Estimates, from a fitted model

Columns: ML-estimated specific resistance [μΩ cm]; ML-estimated enthalpy of formation [eV/atom]
PrNi3Si (P4mm), 67, -0.60
Y3Au, 140, -0.50
GdZnP, 80, -1.1
HfMoNi, 80, -0.29
Mn4O, 160, -0.62
ZrAsPt, 320, -1.1
Gd0.2Y2.8Rh, 250, -0.52
BrRh2P2, 100, -0.70